Estimates, from a fitted model

For each compound: ML-estimated bandgap [eV]; ML-estimated Debye characteristic temperature [K]; ML-estimated melting point [kelvin]
Cs4CdI6: 4.22 95.7 790
VZnSe₃: 0.82 216 1192
KNb₀.₆V₀.₄S₂O₇: 2.65 306 881
EuSb₂S₃.₆Se₀.₄: 1.17 211 1033
Ba2Mn0.8Fe0.2Te3: 1.59 172 1454
MoSe₁.₇₅Te₀.₂₅: 1.44 251 1471
Ba₅B₃BrO₉: 4.99 282 1654
Cs₃Bi₀.₁₃Sb₁.₈₇Br₉ [P3̄m1, no. 164]: 2.49 127 938
Sb₂Se₂.₈₃S₀.₁₇: 1.16 174 826
Ag₂.₈₅K₀.₁₅AuS₃: 1.21 144 860
Yb(SiS₂)₂: 1.88 285 1341
NaSbZnSe3: 1.75 181 848
Ca₄TiAs₄ [P4̄3n, no. 218]: 0.92 294 1645
S0.85Te0.15: 2.19 176 461
Ba₇La₃Al₂In₃Te₁₉: 1.40 166 1321
EuTl₂GeSe₄: 1.64 145 1021
Si0.5Ge0.5O2: 6.80 458 1429
Li₀.₀₅Cu₀.₉₅P₂: 1.52 417 1081
Rb₃Sb₀.₇₆Au₁.₂₄Br₉: 1.74 116 667
AlCdGaS₄: 3.70 293 1402
Cd₂SiAs₄: 1.06 228 1018
Ti0.2Ir0.8H2O3: 1.43 362 865
Sn₀.₀₆Ge₀.₉₄S: 1.54 263 835
LiAlHgSe₃ [P2₁/c, no. 14]: 2.32 203 1071